Machine-learning estimates

[ML-r²SCAN] Gd₆CTe₃S₂ (C2/m): solar energy absorption of an opaque layer = 60.8 %